Estimated by a model fitted to DFT

α-Al2O3 [R-3c], Na_Al-Si_O complex / ML-predicted HSE06 (remark: shallow levels aren't counted) / thermodynamic -3/-4 level above the valence band 5.76 eV
low quartz (SiO2), substitutional Ga on the Si site as a nearest neighbour of substitutional Sn on the Si site / ML-predicted HSE06 / complex binding energy, Ga_Si(-1) + Sn_Si(-1) → Ga_Si–Sn_Si(-2) -1.11 eV
HfO2 [Pca21], complex of a C_i interstitial and interstitial hydrogen / ML-HSE06 / fixed-charge binding energy for C_i(+4) + H_i(+1) → C_i–H_i(+5) -0.42 eV
Hf0.5Zr0.5O2 in hafnia's polar orthorhombic form, with Hf and Zr in alternate (001) planes, one Y atom in place of a host Hf atom and the Te_O substitutional defect on neighbouring sites / ML-estimated HSE06 (remark: shallow levels aren't counted) / -1/-3 ionization level above the VBM 5.32 eV
monoclinic ZrO2 [P21/c], chlorine interstitial paired with interstitial sodium / ML-HSE06 / binding energy for E_F pinned at mid-gap 0.25 eV
zinc-blende SiGe, Cr in place of one Si atom beside a C atom occupying a Si site, an ordered alloy / ML-predicted HSE06 / binding energy evaluated at the conduction band's bottom 0.16 eV
indium phosphide, migration of the vanadium interstitial, singly positive / estimated r2SCAN / migration barrier 1 eV
bulk 2H-WSe2, C at a site normally held by Se and a single Si atom replacing Se on neighbouring sites / estimated HSE06 / energy gain upon C_Se(-1) + Si_Se(0) → C_Se–Si_Se(-1) 0.85 eV
cuprite Cu2O, tellurium replacing an oxygen atom beside substitutional silicon on the oxygen sublattice / surrogate HSE06 / binding energy (positive if they attract) (Fermi level at mid-gap) 0.32 eV
bixbyite Y2O3, zinc on the yttrium site beside zinc replacing an yttrium atom / ML-HSE06 / binding energy for E_F pinned at mid-gap 0.08 eV
4H-SiC, substitutional N on the Si site with B on the C sublattice as its nearest neighbour / ML-estimated HSE06 (remark: shallow levels aren't counted) / ε(+1/0) above the valence band maximum 0.22 eV
beta-Ga2O3 [C2/m], complex of a F interstitial and a Na_i interstitial / estimated HSE06 / binding energy associated with F_i(-1) + Na_i(+1) → F_i–Na_i(0) 0.85 eV
c-Si, sodium replacing a silicon atom paired with a copper atom at an interstitial site / surrogate HSE06 (remark: shallow levels aren't counted) / ε(0/-1) above the valence band maximum 1.07 eV
alpha-CaF2, first-neighbour pair formed by P occupying one F site and Ti on the Ca sublattice / ML-predicted HSE06 (remark: shallow levels aren't counted) / transition level for +4/+2 relative to the VBM 2.85 eV
rhombohedral perovskite LaAlO3, Zn_Al substitution beside gallium in place of one oxygen atom / ML-estimated HSE06 / complex binding energy for total charge -1 0.45 eV
wurtzite ZnO, Ni on Zn's site next to interstitial C / estimated HSE06 (remark: shallow levels aren't counted) / ε(+1/0) above the valence band maximum 1.78 eV